Machine-learning estimates, not calculations

rhombohedral Ni3C(11-23) on a B2 ErMg(100) substrate by surrogate r2SCAN+rVV10 -> work of separation 4 J/m^2
orthorhombic Ti6Ge5(011) on a rhombohedral Fe2O3(10-11) substrate by surrogate r2SCAN+rVV10 (remark: this method failed a lab check: work of separation) -> work of separation 3.07 J/m^2
cubic YB6(111) on a trigonal HfTe2(0001) substrate by surrogate r2SCAN+rVV10 -> work of separation 0.49 J/m^2
cubic TbHg(110) on a cubic PtSn2(110) substrate by surrogate r2SCAN+rVV10 -> work of separation 1.93 J/m^2